Estimated by a model fitted to DFT

At the ML-r²SCAN+rVV10 level, V3Sb(100) (Pm-3n) on a Mn2Au(001) (I4/mmm) substrate shows an ideal work of separation (W_sep) of 4.23 J/m². At the ML-r²SCAN+rVV10 level, PtGe(101) (Pnma) on an YB2(10-11) (P6/mmm) substrate shows an ideal work of separation (W_sep) of 2.63 J/m². At the ML-r²SCAN+rVV10 level, ScAlO3(100) (Pnma) on a SiO2(001) (P4_12_12) substrate shows an ideal work of separation (W_sep) of 2.63 J/m². At the ML-r²SCAN+rVV10 level, P63/mmc InGaO3(11-20) on I-42d CdSnP2(100) shows an ideal work of separation (W_sep) of 1.11 J/m². According to ML-r²SCAN+rVV10, Fddd TiGe2(010) on P-3m1 BaMg2Bi2(0001) (remark: this method failed a lab check: work of separation) has an ideal work of separation (W_sep) of 1.25 J/m². At the ML-r²SCAN+rVV10 level, NaLuS2(10-14) (R-3m) on a CuAlS2(110) (I-42d) substrate shows an ideal work of separation (W_sep) of 0.75 J/m². According to ML-r²SCAN+rVV10, Sc5Ge3(10-10) (P6_3/mcm) on an YSi(001) (Cmcm) substrate has an ideal work of separation (W_sep) of 2.12 J/m². At the ML-r²SCAN+rVV10 level, Co(10-11) (P6_3/mmc) on a Pt2Ge3(100) (Pnma) substrate shows an ideal work of separation (W_sep) of 3.26 J/m². According to ML-r²SCAN+rVV10, I41/a CaZnF4(101) on P31c Ge3N4(10-10) has an ideal work of separation (W_sep) of 1.19 J/m². According to ML-r²SCAN+rVV10, NiSi(001) (Pnma) on a HfSiS(001) (P4/nmm) substrate has an ideal work of separation (W_sep) of 1.09 J/m². According to ML-r²SCAN+rVV10, Ir4Si5(001) (P2_1/m) on a NiSi2(110) (Fm-3m) substrate has an ideal work of separation (W_sep) of 2.49 J/m². According to ML-r²SCAN+rVV10, Na3As(10-10) (P6_3/mmc) on a HfS3(001) (P2_1/m) substrate has an ideal work of separation (W_sep) of 0.37 J/m². At the ML-r²SCAN+rVV10 level, I-42d ZnSiAs2(100) on I4/mmm K2MgH4(001) shows an ideal work of separation (W_sep) of 0.45 J/m². According to ML-r²SCAN+rVV10, P63/mcm Zr5Ge3(10-10) on I-42d CuInSe2(110) (remark: this method failed a lab check: work of separation) has an ideal work of separation (W_sep) of 2.53 J/m². According to ML-r²SCAN+rVV10, Ag(110) (Fm-3m) on a LiC(112) (Immm) substrate (remark: this method failed a lab check: work of separation) has an ideal work of separation (W_sep) of 0.89 J/m². According to ML-r²SCAN+rVV10, the interface between W(110) and N-terminated Ta2N(0001) (ε-Fe2N type) (remark: this method has passed no lab check, and failed one on pairs that react) has a separation work of 4.23 J/m².